Surrogate-model predictions

| crystal | theory | remark | work of separation [J/m²] |
|---|---|---|---|
| SrZnF$_{4}$(001) (I4$_{1}$/a) on top of calcium cyanamide (01$\bar{1}$2) (R$\bar{3}$m) | ML-predicted r²SCAN+rVV10 | - | 0.8 |
| molybdenum(100) (Im$\bar{3}$m) on top of barium hexafluoronickelate(IV) (11$\bar{2}$0) (R$\bar{3}$m) | ML-predicted r²SCAN+rVV10 | this method failed a lab check: work of separation | 3.8 |
| ytterbium disilicide (10$\bar{1}$1) (P6/mmm) on top of thallium fluoride (100) (Pbcm) | ML-predicted r²SCAN+rVV10 | this method failed a lab check: work of separation | 0.4 |
| Ta$_{2}$Ni(110) (I4/mcm) on top of iron diphosphide (001) (Pnnm) | ML-predicted r²SCAN+rVV10 | this method failed a lab check: work of separation | 5 |
| Pnma CoB(210) on F-43m ZnS(100) | ML-predicted r²SCAN+rVV10 | this method failed a lab check: work of separation | 1.3 |
| tantalum(V) nitride (001) (Cmcm) on top of magnesium scandium sulfide (110) (Fd$\bar{3}$m) | ML-predicted r²SCAN+rVV10 | - | 1.1 |
| cobalt monoboride (210) (Pnma) on top of tantalum nitride (10$\bar{1}$1) (P$\bar{6}$m2) | ML-predicted r²SCAN+rVV10 | - | 4.4 |
| TiW(110) (Fd$\bar{3}$m) [bcc (110)] on top of NbPd$_{3}$(101) (I4/mmm) | ML-predicted r²SCAN+rVV10 | - | 4.4 |
| PtSn(10$\bar{1}$0) (P6$_{3}$/mmc) on top of CuRhO$_{2}$(01$\bar{1}$2) (R$\bar{3}$m) | ML-predicted r²SCAN+rVV10 | this method failed a lab check: work of separation | 1.5 |
| titanium disilicide (111) (Fddd) on top of VNi$_{3}$(001) (I4/mmm) | ML-predicted r²SCAN+rVV10 | - | 4.5 |
| cobalt monosilicide (100) (P2$_{1}$3) on top of YNi$_{2}$(111) (Fd$\bar{3}$m) | ML-predicted r²SCAN+rVV10 | - | 3.3 |
| TaNi$_{2}$(001) (I4/mmm) on top of niobium nitride (10$\bar{1}$0) (P$\bar{6}$m2) | ML-predicted r²SCAN+rVV10 | - | 3.1 |
| LaPt$_{2}$(100) (Fd$\bar{3}$m) on top of dimolybdenum boride (001) (I4/mcm) | ML-predicted r²SCAN+rVV10 | - | 3.7 |
| rhodium silicide (110) (P2$_{1}$3) on top of ZrRu(100) (Pm$\bar{3}$m) | ML-predicted r²SCAN+rVV10 | - | 4.5 |
| LiGa(110) (Fd$\bar{3}$m) on top of KLaO$_{2}$(10$\bar{1}$4) (R$\bar{3}$m) | ML-predicted r²SCAN+rVV10 | this method failed a lab check: work of separation | 0.7 |
| platinum digermanide (010) (Pnnm) on top of tin monoxide (001) (P4/nmm) | ML-predicted r²SCAN+rVV10 | this method failed a lab check: work of separation | 0.7 |
| P63/m Nb3S4(10-10) on Fm-3m Pd(100) | ML-predicted r²SCAN+rVV10 | - | 2.4 |
| CuPd(110) on TaN(110) (rock salt structure) | ML-predicted r²SCAN+rVV10 | this method has passed no lab check, and failed one on pairs that react | 3.8 |
| rutile-structured silica(100) with a Pt$_{3}$Sn(111) overlayer | ML-predicted r²SCAN+rVV10 | this method failed a lab check: a work of adhesion's change between two substrates | 0.4 |
| scandium digermanide (010) (Cmcm) on top of HfMo$_{2}$(110) (Fd$\bar{3}$m) | ML-predicted r²SCAN+rVV10 | - | 4.3 |
| Mo$_{3}$B$_{2}$(110) (P4/mbm) on top of silica(101) (I$\bar{4}$2d) | ML-predicted r²SCAN+rVV10 | this method failed a lab check: work of separation | 2.8 |
| carbon(0001) (P6$_{3}$/mmc) on top of YCu$_{5}$(10$\bar{1}$0) (P6/mmm) | ML-predicted r²SCAN+rVV10 | - | 1.1 |
| magnesium antimonide (10$\bar{1}$1) (P$\bar{3}$m1) on top of BaCu$_{2}$S$_{2}$(001) (Pnma) | ML-predicted r²SCAN+rVV10 | - | 1.1 |
| Ba$_{3}$In$_{2}$O$_{6}$(001) (I4/mmm) on top of tantalum borate (110) (I4$_{1}$/amd) | ML-predicted r²SCAN+rVV10 | - | 0.9 |
| Zr$_{3}$Te(101) (I$\bar{4}$) on top of tungsten disulfide (0001) (P6$_{3}$/mmc) | ML-predicted r²SCAN+rVV10 | this method failed a lab check: work of separation | 1 |
| niobium-tin(111) (Pm$\bar{3}$n) on top of cesium oxide (0001) (R$\bar{3}$m) | ML-predicted r²SCAN+rVV10 | this method failed a lab check: work of separation | 0.5 |
| ZrRu(110) (Pm$\bar{3}$m) on top of copper indium oxide (01$\bar{1}$2) (R$\bar{3}$m) | ML-predicted r²SCAN+rVV10 | this method failed a lab check: work of separation | 2.8 |
| nickel disilicide (110) with a titanium(0001) overlayer | ML-predicted r²SCAN+rVV10 | this method has passed no lab check, and failed one on pairs that react | 4.3 |
| ZnO$_{2}$H$_{2}$(101) (P2$_{1}$2$_{1}$2$_{1}$) on top of beryllium fluoride (10$\bar{1}$0) (P3$_{1}$21) | ML-predicted r²SCAN+rVV10 | - | 1.3 |
| LuPd(110) (Pm$\bar{3}$m) on top of iron diphosphide (001) (Pnnm) | ML-predicted r²SCAN+rVV10 | this method failed a lab check: work of separation | 3.3 |
| divanadium carbide (111) with a palladium(001) overlayer | ML-predicted r²SCAN+rVV10 | this method has passed no lab check, and failed one on pairs that react | 4.2 |
| Pm-3m VTc(100) on I4/mmm In(001) | ML-predicted r²SCAN+rVV10 | - | 3.4 |